# Machine-learning estimates for possibly hypothetical materials (not simulated directly)

[ML-r2SCAN+rVV10] C6H16Br6HfN2S2 (P21/c): electron effective mass m* = 11 mₑ
[ML-r2SCAN meta-GGA] K2CaH3F (Immm): electron effective mass m* = 0.8 mₑ
[ML-r2SCAN meta-GGA] ZrCrNi (I4/mmm): free-carrier plasma frequency = 2.9 eV
[ML-r2SCAN meta-GGA] Ac4La2Ge6O21 (Ama2) (remark: without LO-TO splitting): highest Γ-point phonon frequency = 823 cm⁻¹
[ML-r2SCAN+rVV10 with HSE06 band edges] tetragonal TaNi2(001) on top of cubic InAs(110) (remark: this method failed a lab check): Schottky barrier to the conduction band = -0.5 eV
[ML-r2SCAN meta-GGA] Ba3Cu2O6 (I4/mmm): K0 = 99 GPa
[ML-r2SCAN+rVV10] R-3m PtCoO2(0001) on Pnnm CaCl2(010) (remark: this method failed a lab check): interfacial work of separation = 1.4 J/m^2
[ML-DD-RSH-CAM] B4N (R-3m), nitrogen-site vacancy (VN) (remark: further charges may be stable): acceptor ionization energy (0/−) = 2.8 eV
[ML-r2SCAN+rVV10 with HSE06 band edges] Zr(0001) on Ta2O5(100) (B-type pentoxide structure): Schottky barrier to the conduction band = 0.7 eV
[ML-r2SCAN with HSE06 band edges] MoN on Si(111) (remark: this method failed a lab check): Schottky barrier to the conduction band = 0.4 eV
[ML-RPBE] H36C29N4O9 (Cc), (010) face: adsorption energy of atomic oxygen at the GGA-RPBE level = 2.1 eV
[ML-r2SCAN+rVV10] Bi8Se9 (R-3m), (01-12) face: work function φ = 4.3 eV